# Output of a DFT surrogate for possibly hypothetical materials (not first-principles results)

ML-r²SCAN+U run on LaVOS2 in C2/m, #12 (remark: without LO-TO splitting) finished: highest optical phonon frequency at Γ = 530 cm^-1
ML-r²SCAN run on La2Bi4O9 in P21/c (remark: without LO-TO splitting) finished: highest optical phonon frequency at Γ = 614 cm^-1
ML-r²SCAN+rVV10 run on Sr4YSe5 in I4/m, #87 (remark: without LO-TO splitting) finished: highest optical phonon frequency at Γ = 181 cm^-1
ML-r²SCAN+rVV10 run on Na2CdSn3Te2Se4 in Cm, #8 (remark: without LO-TO splitting) finished: highest optical phonon frequency at Γ = 207 cm^-1
ML-r²SCAN run on La2YAg3S6 in Pbca, #61 (remark: without LO-TO splitting) finished: highest optical phonon frequency at Γ = 319 cm^-1
ML-r²SCAN run on CaMoN3 in C2/m, #12 (remark: without LO-TO splitting) finished: highest optical phonon frequency at Γ = 1103 cm^-1
ML-HSE06 run on C19H15FeNO3 in P-1, #2 (remark: without LO-TO splitting) finished: highest optical phonon frequency at Γ = 3226 cm^-1
ML-r²SCAN+rVV10 run on BiNbO4 in Cmcm (remark: without LO-TO splitting) finished: highest optical phonon frequency at Γ = 879 cm^-1
ML-r²SCAN run on MgGa4GeP6 in C222, #21 (remark: without LO-TO splitting) finished: highest optical phonon frequency at Γ = 405 cm^-1
ML-r²SCAN+rVV10 run on Ba2CuO2Br in R-3m (remark: without LO-TO splitting) finished: highest optical phonon frequency at Γ = 657 cm^-1
ML-r²SCAN run on KLa2CuS4 in Cmcm, #63 (remark: without LO-TO splitting) finished: highest optical phonon frequency at Γ = 313 cm^-1
ML-r²SCAN+rVV10 run on Ba8O4Se3S in R-3m, #166 (remark: without LO-TO splitting) finished: highest optical phonon frequency at Γ = 342 cm^-1